Estimates for ideal, clean interfaces

a Co2Al9 (001)/Mg3Sb2 (10-11) stack was studied in ML-estimated r2SCAN+rVV10 (remark: this method failed a lab check: work of separation), where its work of separation per unit area equals 1.16 J m⁻².

a ZrGe (001)/PtSi (101) stack was studied in ML-estimated r2SCAN+rVV10, where its work of separation per unit area equals 2.63 J m⁻².

Within ML-estimated r2SCAN+rVV10, C2/m Ga4GeO8(001) on Fm-3m GeTe(100) is found to have a work of separation per unit area of 0.49 J m⁻².

Within ML-estimated r2SCAN+rVV10, Ce(111) on TiAl-ended Ti3AlC(111) (antiperovskite structure) (remark: this method has passed no lab check, and failed one on pairs that react) is found to have an interface separation energy of 2.83 J m⁻².

P4/mmm BaNb4O6(100) on P-6m2 NbN(10-10) was studied in ML-estimated r2SCAN+rVV10, where its work of separation per unit area equals 3.88 J m⁻².

Within ML-estimated r2SCAN+rVV10, a RuSb2 (010)/Al5C3N (0001) stack is found to have a work of separation per unit area of 0.72 J m⁻².

Within ML-estimated r2SCAN+rVV10, a Cr3C2 (001)/CuAlS2 (101) stack (remark: this method failed a lab check: work of separation) is found to have a work of separation per unit area of 2.09 J m⁻².

Pnma NiGe(101) on R-3m RbSmSe2(10-14) was studied in ML-estimated r2SCAN+rVV10 (remark: this method failed a lab check: work of separation), where its work of separation per unit area equals 0.96 J m⁻².

Mo2B (101) covered by Fe (110) was studied in ML-estimated r2SCAN+rVV10 (remark: this method has passed no lab check, and failed one on pairs that react), where its interface separation energy equals 4.69 J m⁻².

MoO2 (010) covered by W (110) was studied in ML-estimated r2SCAN+rVV10 (remark: this method has passed no lab check, and failed one on pairs that react), where its interface separation energy equals 3.26 J m⁻².

a TiTc (110)/TcP3 (100) stack was studied in ML-estimated r2SCAN+rVV10 (remark: this method failed a lab check: work of separation), where its work of separation per unit area equals 3.73 J m⁻².

a VN (100)/YPtSb (100) stack was studied in ML-estimated r2SCAN+rVV10 (remark: this method failed a lab check: work of separation), where its work of separation per unit area equals 1.55 J m⁻².